Task: estimate the ML-r²SCAN+rVV10 result for Ta3Mo3S2 in Amm2.
Answer: predicted band gap 0.00 eV

Task: estimate the ML-DFT-r2SCAN result for a film of tantalum trialuminide on α-Ga2O3(0001).
Answer: specific interfacial energy -3.18 J/m2

Q: What does ML-DFT-r2SCAN give for the (0001) surface of ScMgCd2Zn2 in P-3m1?
A: The surface formation energy is 0.86 J/m2.

Task: estimate the ML-r²SCAN+rVV10 result for platinum(111) in contact with Ta-terminated tantalum diboride (0001) (remark: this method failed a lab check).
Answer: W_sep 6.12 J/m2

Task: estimate the ML-DFT-r2SCAN result for a neutral S vacancy in SrCa2GeS4 in P3m1 (S-rich).
Answer: formation enthalpy 3.85 eV

Task: estimate the ML-DFT-r2SCAN result for the (211) surface of W15Ga in Pm-3m.
Answer: electron work function 4.41 eV

Q: What does ML-DFT-r2SCAN give for monoclinic Ca2Ni6H7 in C2/m?
A: The plasma energy ħω_p (r2SCAN) is 2.67 eV.

Task: estimate the ML-DFT-r2SCAN result for a pair of Mg_Al and Al_Mg antisite defects in monoclinic MgAl2O4 in Cm (charge: 0).
Answer: formation energy of a close antisite pair 0.36 eV

Task: estimate the ML-r²SCAN with HSE06 band edges result for a film of titanium monoantimonide on gallium nitride (10-10) (remark: this method failed a lab check).
Answer: Ec − EF at the interface 0.39 eV

Task: estimate the ML-r²SCAN+U result for Rb2KMoF6 in Fm-3m (at 300 K).
Answer: isotopically pure κph 0.81 W/m-K

Task: estimate the ML-DFT-HSE06 result for triclinic Sr2TiMn4Cu6Ir3O24 in P-1.
Answer: predicted band gap 0.27 eV

Task: estimate the ML-DFT-r2SCAN result for a pair of Po_Sn and Sn_Po antisite defects in cubic SnPo in Fm-3m (charge: 0).
Answer: formation energy of a close antisite pair 1.20 eV

Task: estimate the ML-r²SCAN+rVV10 with HSE06 band edges result for a film of PZT 50/50 (100) [I4mm] [perovskite (110)] on germanium telluride (11-20) [R3m].
Answer: band offset VBM(Pb2ZrTiO6) − VBM(GeTe) -2.70 eV

Task: estimate the ML-DFT-r2SCAN result for the orthorhombic Na2CuP(100) surface in Cmcm.
Answer: ionization potential (IP) 2.22 eV

Task: estimate the ML model of the study of adsorption in HSE06 (starting from r²SCAN's structures) result for the orthorhombic Li3Mn3O8(021) surface in Pmna.
Answer: HSE06-calculated hydrogen adsorption energy ΔE_H -2.29 eV

Q: What does ML-r²SCAN+rVV10 with HSE06 band edges give for F on O's site in Bi3O2S3 in I4/mmm (in the growth that favours it most) (remark: further charges may be stable)?
A: The defect formation energy at mid-gap is 0.04 eV.

Task: estimate the ML-HSE06 with spin–orbit coupling result for the Al0.25Ga0.75As0.125Sb0.875–GaAs1−xSbx (x = 0.8125) heterointerface (substrate: InAs(110)) (remark: this method failed a lab check).
Answer: band offset VBM(Al0.25Ga0.75As0.125Sb0.875) − VBM(GaAs0.1875Sb0.8125) -0.10 eV

Q: What does ML-DFT-r2SCAN give for hexagonal Hf6Nb7Al14 in P63/m?
A: The formation energy is -0.44 eV/atom.

Task: estimate the ML-DFT-r2SCAN result for the point defect Vac(Ir) (q = 0) in orthorhombic IrZn in Pnma (Ir-rich).
Answer: formation enthalpy 0.77 eV

Task: estimate the ML-r²SCANh result for Ag2InAsS4 in P1.
Answer: predicted band gap 1.80 eV

Q: What does ML-DFT-r2SCAN give for a-Fe6TaB3 (remark: a learned potential made the glass; the modulus is about 15% above a fully relaxed glass's)?
A: The modulus of elasticity in tension is 203 GPa.

Q: What does ML-DFT-r2SCAN give for the (100) surface of CoSb in Pnma?
A: The surface formation energy is 1.20 J/m2.

Q: What does ML-r²SCAN+rVV10 give for YSb3Te6 in R-3m?
A: The effective mass (holes) is 0.51 mₑ.

Q: What does ML-DFT-r2SCAN give for Ba2Zn11In2Pd4 in P-42m?
A: The incompressibility is 72 GPa.

Q: What does ML-r²SCAN+rVV10 give for thallium chloride (110) [Pm-3m] with a bismuth oxyselenide (112) [I4/mmm] overlayer (remark: this method failed a lab check)?
A: The W_sep is 0.55 J/m2.

Q: What does ML-DFT-HSE06 give for the point defect Cl(O) in orthorhombic Ba3SrO4 in Cmmm (remark: further charges may be stable)?
A: The (+1/0) CTL above the VBM is 3.41 eV.

Q: What does ML-DFT-HSE06 give for the monoclinic Ge2NCl5(001) surface in P21/c (from the bulk band edges)?
A: The ionization potential (IP) is 8.61 eV.

Q: What does ML-DFT-r2SCAN give for Sc12Ga2SnTe12 in Ibam?
A: The incompressibility is 58 GPa.

Q: What does ML-r²SCAN+rVV10, from the Fermi surface give for FePdSb6 in C2/m?
A: The ⟨ωp⟩ is 0.99 eV.

Task: estimate the ML-r²SCAN+rVV10 with HSE06 band edges result for a film of gallium selenide (0001) [P-6m2] on zinc cyanamide (110) [I-42d].
Answer: band offset VBM(GaSe) − VBM(ZnCN2) 1.80 eV

Q: What does ML-r²SCAN with HSE06's shift give for melt-quenched amorphous GeSbSe (atomic ratio Ge:Sb:Se = 11:32:57) (remark: a learned potential made the glass; this method failed a lab check)?
A: The predicted Tauc-plot optical bandgap is 1.26 eV.

Q: What does ML-DFT-r2SCAN give for tetragonal Zn2SiS4 in I-4?
A: The formation energy is -0.84 eV/atom.